Machine-learning estimates, not calculations

## zinc-blende GaAs (F-43m), As on Ga's site next to Ca on Ga's site
ML-HSE06 hybrid DFT results
complex binding energy (neutral pair from neutral constituents, positive if bound): 1.25 eV

## 3C-silicon carbide (F-43m), Cl interstitial migration, +3 charge state
ML-predicted r2SCAN meta-GGA results
migration barrier: 2.65 eV

## monoclinic hafnia, Mo–vacancy defect pair (Mo_Hf–V_Hf)
estimated HSE06 hybrid DFT results
complex binding energy ((Mo_Hf-V_Hf)^{-3} formed from Mo_Hf^{+1} + V_Hf^{-4}, positive if bound): 1.35 eV

## α-quartz silica, Sr–vacancy defect pair (Sr_Si–V_O)
ML-estimated HSE06 hybrid DFT results
remark: shallow levels aren't counted
donor ionization energy (+1/0): 5.5 eV